Output of a DFT surrogate for materials that may not exist (not calculations).

Ba12Ga3FeRh4O24 (P2_1/m, no. 11), at 300 K; ML-r²SCAN; isotopically pure κ_ph: 2.10 W/(m K)
K(110)/LaInO3(001); ML-r2SCAN+rVV10 (remark: this method failed a lab check); ideal work of separation: 0.80 J/m^2
TaNbZn4Au6 (P4/mmm, no. 123); ML-r²SCAN; K_0: 155 GPa
Zn3Ga15IrRu (P-3m1, no. 164), (01-11) slab; ML-r²SCAN; γ_surf: 0.75 J/m^2